Surrogate-model predictions

We ran ML-estimated r2SCAN+rVV10 on Rh(111) on Al-terminated aluminium diboride-type AlB2(0001) (remark: this method has passed no lab check, and failed one on pairs that react) and found that its work of separation is 5.1 J/m^2.

When BaPdS2(110) (Cmcm) with a Mg2Si(110) (Fm-3m) overlayer is calculated with ML-estimated r2SCAN+rVV10, the work of separation is 0.9 J/m^2.

When P4/mmm NbRu(101) on Ia-3 Gd2O3(110) is calculated with ML-estimated r2SCAN+rVV10 (remark: this method failed a lab check: work of separation), the work of separation is 2.3 J/m^2.

When BiOF(001) (P4/nmm) with a BaF2(111) (Fm-3m) overlayer is calculated with ML-estimated r2SCAN+rVV10, the work of separation is 0.6 J/m^2.

We ran ML-estimated r2SCAN+rVV10 on ZnTe(111)A (F-43m) with a CuAl2(110) (I4/mcm) overlayer (remark: this method failed a lab check: work of separation) and found that its work of separation is 1.1 J/m^2.

When Pnma TiSi(001) on Pm-3m YbIn(100) is calculated with ML-estimated r2SCAN+rVV10, the work of separation is 2.2 J/m^2.

We ran ML-estimated r2SCAN+rVV10 on I4/mmm ZrAl3(101) on R-3m RbLaSe2(0001) (remark: this method failed a lab check: work of separation) and found that its work of separation is 0.3 J/m^2.

When K2Pt(110) (Fm-3m) with a TaB2(10-11) (P6/mmm) overlayer is calculated with ML-estimated r2SCAN+rVV10 (remark: this method failed a lab check: work of separation), the work of separation is 1.4 J/m^2.